formula  space group  case  theory  remark  result
Mg2SnSiAs4  I-4  -  ML-HSE06  -  electronic permittivity 8.8
In2HfGeTe6  R3  -  ML-r2SCAN+rVV10  -  predicted band gap 0.50 eV
Hf8GeSi7  P-1  Si vacancy hopping, path: the easiest  ML-r2SCAN on a learned potential's paths  -  migration barrier 1.20 eV
Zr6Bi2Ru8Au  P4/mmm  -  ML-r2SCAN  -  resistivity at 300 K 23.4 μΩ cm
Li2SnSe3  Cc  Li vacancy hopping, ion charge: 1, path: the easiest  ML-r2SCAN+rVV10 on a learned potential's paths  -  migration barrier 0.45 eV
RbLiThTe3  Cmcm  (010) face  ML-r2SCAN+rVV10  -  surface energy 0.28 J/m2
Nd6IrO12  R-3  (0001) face  ML-r2SCAN  4f levels left out  ionization potential 5.44 eV
PrCrZrN3  Imm2  neutral missing N atom, N-rich limit  ML-r2SCAN+rVV10  -  formation energy 2.63 eV
Sc3Pb2N2  R-3m  -  ML-r2SCAN+rVV10  -  bulk modulus 90 GPa
La3RuN5  I4/mcm  -  ML-r2SCAN  -  shear modulus 61 GPa
β-Al0.5Ga1.5O3/β-Al0.25In0.25Ga1.5O3 on β-Al0.75Ga1.25O3(−201)  -  -  an ML model of a dielectric-dependent hybrid + spin-orbit coupling  this method failed a lab check  hole barrier from the first layer into the second -0.20 eV
amorphous HfZrScOx (Hf:Zr:Sc = 41:35:24)  -  -  ML-r2SCAN+rVV10  a learned potential made the glass  density 6.87 g/cm³
β-Al0.5Ga1.5O3/β-Al1.25Ga0.75O3, (−201) orientation, at the in-plane lattice constant of β-Ga2O3  -  -  an ML model of a dielectric-dependent hybrid + spin-orbit coupling  this method failed a lab check  hole barrier from the first layer into the second 0.25 eV
AlVO4  I-4  N on O's site  ML-r2SCAN with HSE06 band edges  further charges may be stable  transition level above valence band (0/-1) 3.03 eV
VHf/SiO2 interface  -  -  ML-r2SCAN  a learned potential made the glass  unrelaxed work of separation 3.05 J/m²
Li3Hg4Bi2  P63mc  -  ML-r2SCAN+rVV10  -  shear modulus 10.8 GPa
La6Ga2Sn3  Cmcm  La and Sn on each other's sites, charge: 0  ML-r2SCAN  -  energy to exchange two nearby atoms 2.12 eV
Cd2ScSbO6  P21/c  -  ML-r2SCAN+U  -  hole mass 3.8 m_e
HfGe5N8  C2/m  -  ML-r2SCAN  -  electronic permittivity by r2SCAN 5.90
Co5Si2B  I4/mcm  (001) surface  ML-r2SCAN  -  work function 4.54 eV
AgMg2GaS4  I-42m  (101) face  ML-r2SCAN  -  ionization potential 5.86 eV
crystalline Zr3MoN4/HfO2 interface, with 2 interfacial O atoms per nm²  -  -  ML-r2SCAN  a learned potential made the glass; this method failed a lab check  effective work function 4.04 eV
CuW23N48  C222  -  ML-r2SCAN  -  mean linear thermal expansion at 300 K 0.2 ppm/K
Cu3Au(111) on Si-ended Ti3SiC2(0001) (312 MAX structure)  -  -  ML-r2SCAN+rVV10  this method failed a lab check  work of separation 3.04 J/m²
Rh6ZrCo2  P6/mmm  -  ML-r2SCAN  -  formation energy -0.23 eV/atom
CsYSn4S10  P-1  temp. 300 K  ML-r2SCAN  -  isotopically pure lattice thermal conductivity 1.49 W/(m K)
Lu18Mo3As8P16  P4/mmm  -  ML-r2SCAN  -  shear modulus 62 GPa
film of orthorhombic Co2Si(001) on cubic AlAs(110)  -  -  ML-r2SCAN+rVV10 with HSE06 band edges  this method failed a lab check  electron barrier 0.80 eV
Ti3PtNa2BN2  P-3m1  (0001) face  ML-r2SCAN  -  adsorption energy of S by r2SCAN -1.20 eV
Ca2AlAu7  P-4m2  -  ML-r2SCAN  -  plasma frequency 4.98 eV
Ba2In2Sn7  C2/m  (40-1) face  ML-r2SCAN  -  work function 3.56 eV
barium monoselenide  Fm-3m  K-on-Ba substitution  ML-HSE06  further charges may be stable  transition level above valence band (+1/0) 0.04 eV